Na (110) (Im-3m) on top of Na$_3$OCl (110) (Pm-3m) by ML-r²SCAN+rVV10 with HSE06 band edges (remark: this method failed a lab check) -> barrier height Φ$_{Bn}$ 0.55 eV